Estimates, from a fitted model

Table. ML-estimated volume per atom [Å³ per atom].
KCoSi₂S₆·H₂S = 20.8
LaPCu₂ = 18.03
Li₇MgC₄ = 10.97
TiCrGe = 14.67
Na₃GaSiO₅ = 12.72
La₃Ga₅GeO₁₄ = 13.02
SbTeIr = 21.7
HfCr12 = 12.66
FeAsIr = 13.95
RbLi2AsO4 = 13.74
Li₂PdF₅ = 11.05
Pt₀.₃Zr₀.₇InAg₂ = 18.70
SbCoV2O2F6 = 13.23
BaZr₂H₈Ir = 11.34
NaC₄S₄H₂ = 16.30
Hf0.9Fe0.1O2 = 11.50
K₃Al₂P₃ (P2₁/m, no. 11) = 26.0
NaSm₃CdB₃H₂₁ = 9.96
Se₃As₂SO₂F₁₂ = 16.52
Si7H10B2O5 = 13.43
Ba₃CuPtO₆ = 15.64
EuTe₀.₀₂Se₁.₉₈ = 25.0
SrCe2SO7 = 14.31
Ag6CdSe4 = 21.9